Calculated results with some random noise added

At the approximate HSE06 level, a S-for-C substitution paired with a S-for-C substitution in 4H-SiC shows a transition level above valence band (+2/+1) of 1.92 eV. At the approximate HSE06 level, interstitial O paired with a S-for-O substitution in monoclinic HfO2 (space group No. 14) (remark: S_O–O_i(0) has rearranged away from the named sites) shows a transition level above valence band (0/-2) of 3.36 eV. According to approximate HSE06, a lattice vacancy paired with substitutional Sn in diamond cubic Si has a transition level above valence band (+1/0) of -0.03 eV. According to approximate HSE06, a Si-for-Al substitution paired with a Ge-for-Al substitution in wurtzite AlN has a binding energy (positive if they attract) (between neutral defects) of 2.17 eV. According to approximate HSE06, Ge on Ga's site next to a vacancy of Ga in wurtzite GaN (space group P63mc) has a binding energy (positive if they attract) (Ge_Ga(+1) + v_Ga(-1) → Ge_Ga–v_Ga(0)) of 0.94 eV. At the approximate HSE06 level, a N-for-O substitution paired with a Li-for-Ga substitution in beta-Ga2O3 shows a transition level above valence band (-2/-3) of 3.67 eV. According to approximate HSE06, a Zr monovacancy paired with a W-for-Hf substitution in ZrHfO4 (space group No. 7) (alloy in an ordered configuration) (remark: a level of W_Hf–v_Zr may be missing) has a transition level above valence band (0/-2) of 1.63 eV. According to approximate HSE06, B on Si's site next to interstitial Na in alpha-quartz SiO2 (space group P3221) has a transition level above valence band (+1/0) of 0.66 eV.